Surrogate-model predictions

According to surrogate r²SCAN+rVV10, cubic LaMg (110) deposited on rhombohedral Pt3Te4 (0001) has a separation work of 1.7 J/m^2.
According to surrogate r²SCAN+rVV10, P63/mmc Zr2InN(0001) on Pm-3m FeCo(110) has a separation work of 4.7 J/m^2.
At the surrogate r²SCAN+rVV10 level, Sb(0001) on TaN(110) (rock salt structure) (remark: this method has passed no lab check, and failed one on pairs that react) shows an ideal work of separation (W_sep) of 1.5 J/m^2.
At the surrogate r²SCAN+rVV10 level, bcc Nb (110) deposited on orthorhombic Nb3B4 (001) shows a separation work of 4.2 J/m^2.
At the surrogate r²SCAN+rVV10 level, orthorhombic MoP2 (010) deposited on cubic Mo3Ge (100) shows a separation work of 3.4 J/m^2.
At the surrogate r²SCAN+rVV10 level, a Ni (001) coating on LaOCl (001) (remark: this method failed a lab check: a work of adhesion's change between two substrates) shows an ideal work of separation (W_sep) of 0.8 J/m^2.
At the surrogate r²SCAN+rVV10 level, cubic ZnS (111)B deposited on monoclinic In2Ge2O7 (010) shows a separation work of 1.5 J/m^2.
At the surrogate r²SCAN+rVV10 level, rock-salt InTe (100) deposited on fcc Rh (111) shows a separation work of 2.1 J/m^2.
At the surrogate r²SCAN+rVV10 level, tetragonal Cr5B3 (001) deposited on cubic TbHg (110) shows a separation work of 3.6 J/m^2.
According to surrogate r²SCAN+rVV10, pyrochlore Gd2Ti2O7 (100) deposited on orthorhombic Ba2ZnBi2 (010) has a separation work of 1 J/m^2.
At the surrogate r²SCAN+rVV10 level, tetragonal Y2BiO2 (001) deposited on CaCu5-type ThIr5 (10-10) shows a separation work of 3.7 J/m^2.
According to surrogate r²SCAN+rVV10, fcc Cu (111) deposited on cubic LaNi2 (111) has a separation work of 2.7 J/m^2.
According to surrogate r²SCAN+rVV10, cubic Ir (111) deposited on rock-salt NdS (100) has a separation work of 2.8 J/m^2.
According to surrogate r²SCAN+rVV10, monoclinic Ir4Si5 (001) deposited on cuprite Cu2O (111) (remark: this method failed a lab check: work of separation) has a separation work of 2.6 J/m^2.
According to surrogate r²SCAN+rVV10, hexagonal Ti (0001) deposited on cubic CsPbCl3 (100) (remark: this method failed a lab check: work of separation) has a separation work of 2.1 J/m^2.
According to surrogate r²SCAN+rVV10, I4/m Ti5Te4(110) on F-43m InAs(110) (remark: this method failed a lab check: work of separation) has a separation work of 0.5 J/m^2.
According to surrogate r²SCAN+rVV10, a La (111) coating on MgWO4 (−111) (remark: this method failed a lab check: a work of adhesion's change between two substrates) has an ideal work of separation (W_sep) of 1.7 J/m^2.
According to surrogate r²SCAN+rVV10, C2/m Nb2Se(100) on P63/mmc Ti3Al(10-10) has a separation work of 2.9 J/m^2.
At the surrogate r²SCAN+rVV10 level, bcc Ra (100) deposited on cubic Li2S (110) (remark: this method failed a lab check: work of separation) shows a separation work of 0.4 J/m^2.
According to surrogate r²SCAN+rVV10, tetragonal MoO2 (100) deposited on cubic YH2 (111) has a separation work of 2.1 J/m^2.
At the surrogate r²SCAN+rVV10 level, Pbcn Mo2C(010) on Fm-3m Rb2S(111) (remark: this method failed a lab check: work of separation) shows a separation work of 0.9 J/m^2.
At the surrogate r²SCAN+rVV10 level, orthorhombic Ca2SnO4 (010) deposited on tetragonal MnF2 (100) shows a separation work of 1.2 J/m^2.
According to surrogate r²SCAN+rVV10, orthorhombic Zr3AlN (021) deposited on cubic Si (100) (remark: this method failed a lab check: work of separation) has a separation work of 3.1 J/m^2.
According to surrogate r²SCAN+rVV10, Pm-3m Sc3InN(100) on Fm-3m NbC(100) has a separation work of 3.8 J/m^2.